Estimates for ideal, clean interfaces

ML-r²SCAN+rVV10 predicts that tetragonal MoO$_2$ (001) grown on cubic RhSi (110) has an ideal work of separation (W$_{sep}$) of 1.95 J/m2.
ML-r²SCAN+rVV10 gives Cmcm TaB(111) on Pc Ag2ZnSiO4(010) (remark: this method failed a lab check: work of separation) an ideal work of separation (W$_{sep}$) of 2.75 J/m2.
ML-r²SCAN+rVV10 predicts that antifluorite Ir$_2$P (110) grown on hexagonal Pt$_2$Si$_3$ (0001) has an ideal work of separation (W$_{sep}$) of 3.25 J/m2.
ML-r²SCAN+rVV10 gives NiAs-type RhTe (10-10) grown on tetragonal Sr$_2$TiO$_4$ (110) (remark: this method failed a lab check: work of separation) an ideal work of separation (W$_{sep}$) of 0.41 J/m2.
ML-r²SCAN+rVV10 gives hexagonal PtSn (10-10) grown on Chevrel-phase Mo$_3$Te$_4$ (11-20) an ideal work of separation (W$_{sep}$) of 0.87 J/m2.
ML-r²SCAN+rVV10 predicts that Hf (0001) on top of VSi$_2$ (11−21) (C40 structure) (remark: this method has passed no lab check, and failed one on pairs that react) has a separation work of 4.15 J/m2.
ML-r²SCAN+rVV10 gives face-centered cubic Pt (110) grown on tetragonal YB$_4$ (100) an ideal work of separation (W$_{sep}$) of 4.56 J/m2.
ML-r²SCAN+rVV10 gives Pbam Ru5Si3(010) on Fm-3m VH2(111) an ideal work of separation (W$_{sep}$) of 2.91 J/m2.
ML-r²SCAN+rVV10 gives hexagonal Zr$_5$Al$_3$C (10-10) grown on hexagonal Hf (0001) an ideal work of separation (W$_{sep}$) of 3.53 J/m2.
ML-r²SCAN+rVV10 predicts that cubic CsHgF$_3$ (100) grown on hexagonal MgTe (10-10) has an ideal work of separation (W$_{sep}$) of 1.51 J/m2.
ML-r²SCAN+rVV10 predicts that Tl(0001) on LaOBr(001) (matlockite structure) (remark: this method failed a lab check: a work of adhesion's change between two substrates) has a separation work of 0.33 J/m2.
ML-r²SCAN+rVV10 predicts that cubic TaN (100) grown on cubic ZrRu (110) has an ideal work of separation (W$_{sep}$) of 3.57 J/m2.
ML-r²SCAN+rVV10 predicts that hexagonal close-packed Lu (0001) grown on orthorhombic Sr$_3$P$_4$ (100) (remark: this method failed a lab check: work of separation) has an ideal work of separation (W$_{sep}$) of 2.27 J/m2.
ML-r²SCAN+rVV10 gives sillenite-type Bi$_{12}$GeO$_{20}$ (100) grown on cubic BeS (100) an ideal work of separation (W$_{sep}$) of 1.4 J/m2.
ML-r²SCAN+rVV10 gives rhombohedral CaCN$_2$ (11-20) grown on tetragonal CaMoO$_4$ (101) an ideal work of separation (W$_{sep}$) of 0.81 J/m2.
ML-r²SCAN+rVV10 gives Im-3m K(100) on Pca21 ZrO2(100) (remark: this method failed a lab check: work of separation) an ideal work of separation (W$_{sep}$) of 0.66 J/m2.
ML-r²SCAN+rVV10 gives Rh (111) on top of B$_2$O$_3$ (01−11) (trigonal boria structure) (remark: this method failed a lab check: a work of adhesion's change between two substrates) a separation work of 0.48 J/m2.
ML-r²SCAN+rVV10 predicts that hexagonal Ti$_2$AlC (0001) grown on rhombohedral PdCoO$_2$ (0001) has an ideal work of separation (W$_{sep}$) of 6.49 J/m2.
ML-r²SCAN+rVV10 predicts that M-GdNbO$_4$ (010) grown on cubic Xe (111) has an ideal work of separation (W$_{sep}$) of 0.17 J/m2.
ML-r²SCAN+rVV10 gives orthorhombic WP$_2$ (021) grown on tetragonal CuGaS$_2$ (101) (remark: this method failed a lab check: work of separation) an ideal work of separation (W$_{sep}$) of 0.88 J/m2.
ML-r²SCAN+rVV10 gives Fm-3m Co2FeGa(100) on Im-3m Ir3Ge7(100) an ideal work of separation (W$_{sep}$) of 3.12 J/m2.
ML-r²SCAN+rVV10 gives orthorhombic Gd$_3$NbO$_7$ (010) grown on scheelite-type CaWO$_4$ (001) an ideal work of separation (W$_{sep}$) of 1.13 J/m2.
ML-r²SCAN+rVV10 gives orthorhombic CuSbS$_2$ (001) grown on tetragonal ZnGa$_2$Te$_4$ (100) an ideal work of separation (W$_{sep}$) of 0.31 J/m2.
ML-r²SCAN+rVV10 gives Pnma CoB(210) on C2/m Ni3Sn4(001) an ideal work of separation (W$_{sep}$) of 2.74 J/m2.
ML-r²SCAN+rVV10 gives hexagonal Ru (10-10) grown on orthorhombic ZrPtGe (001) an ideal work of separation (W$_{sep}$) of 4.24 J/m2.
ML-r²SCAN+rVV10 predicts that Fm-3m Co(100) on Pa-3 CuS2(100) has an ideal work of separation (W$_{sep}$) of 3 J/m2.
ML-r²SCAN+rVV10 gives tetragonal Cu$_2$ZnSnSe$_4$ (100) grown on tetragonal Sr$_3$Ti$_2$O$_7$ (001) an ideal work of separation (W$_{sep}$) of 0.31 J/m2.
ML-r²SCAN+rVV10 gives Zn (0001) on top of TaB (101) (CrB structure) (remark: this method has passed no lab check, and failed one on pairs that react) a separation work of 2.67 J/m2.
ML-r²SCAN+rVV10 predicts that hexagonal Ta$_2$GaC (0001) grown on cubic SrHg (100) has an ideal work of separation (W$_{sep}$) of 2.72 J/m2.
ML-r²SCAN+rVV10 gives Fm-3m DyH2(110) on R-3c LaAlO3(10-14) (remark: this method failed a lab check: work of separation) an ideal work of separation (W$_{sep}$) of 1.98 J/m2.
ML-r²SCAN+rVV10 gives orthorhombic Cu$_3$Ge (001) grown on hexagonal GaN (10-10) (remark: this method failed a lab check: work of separation) an ideal work of separation (W$_{sep}$) of 1.64 J/m2.
ML-r²SCAN+rVV10 gives R-3m Bi4Se3(0001) on Pm-3m LaPd3(111) an ideal work of separation (W$_{sep}$) of 1.39 J/m2.